Crystal & Symmetry & Method & Mean linear thermal expansion at 300 K [ppm/K] \\
\hline
GeRuO$_4$ & P2$_1$/c & ML-r2SCAN+U & 4.8 \\